Approximate values: calculated results with some random noise added.

Turning to Be migration by the vacancy mechanism in GaP (F-43m, zinc-blende, on Ga's site, paired with a vacancy of Ga, charge -4) (remark: The guest and the vacancy have formal charges of one sign, so they may repel, and be kept together only by the definition), the approximate r2SCAN meta-GGA max. ETS over solute jumps amounts to 2.1 eV.
As for Ga-vacancy-assisted migration of Ga-site Zn in GaSb (q=-4) (remark: The guest and the vacancy have formal charges of one sign, so they may repel, and be kept together only by the definition), the max. ETS over solute jumps with approximate HSE06 hybrid DFT comes out at about 1.75 eV.
The predicted max. ETS over solute jumps for Ca-vacancy-assisted migration of Ca-site Cd in CaF2 (Fm-3m, fluorite-type, q=-2), using approximate HSE06 hybrid DFT, is 1.5 eV.
As for Hf-vacancy-assisted migration of Hf-site W in HfO2 (Pca2_1, polar orthorhombic, q=-2), the max. ETS over solute jumps with approximate r2SCAN meta-GGA comes out at about 2.25 eV.
Estimated max. ETS over solute jumps for W-vacancy-assisted migration of W-site Nb in W (approximate r2SCAN meta-GGA): 1.40 eV.
If approximate r2SCAN meta-GGA is used for Cu-vacancy-assisted migration of Cu-site Pt in Cu, the resulting max. ETS over solute jumps is 1.46 eV.
